1. Ag$_7$La$_7$Sc$_{21}$Sr$_{14}$Zr in R$\bar{3}$m: ML-r²SCAN reflectance at a wavelength of 650 nm 59.2 %
2. Au$_3$Sn$_3$Sr in Pmmn: ML-r²SCAN phonon free energy at 200 K -29.8 meV/atom
3. YMg2Ag2Sn2 in R-3m: ML-r²SCAN reflectance at a wavelength of 633 nm 50.5 %
4. AlAsSb (81.25% Sb)/InAs$_{0.25}$P$_{0.5625}$Sb$_{0.1875}$ interface, strained to GaSb (001): ML-HSE06 + SOC estimated band gap E$_g$ of AlAs$_{0.1875}$Sb$_{0.8125}$ 1.46 eV
5. Co$_2$FeNNb$_3$ in C2: ML-r²SCAN magnetic polarization J 0.652 T
6. Ti3O3N2 in Cmcm: ML-r²SCAN ν 0.303
7. Sr9Ca6Zr5Mn10O45 in P-3m1: ML-r²SCAN mean-field transition temperature T$_{MF}$ 212 K
8. Cd$_3$HgTe$_8$ in R$\bar{3}$: ML-r²SCAN+rVV10 shifted to the HSE06 gap index of refraction at 589 nm 4.47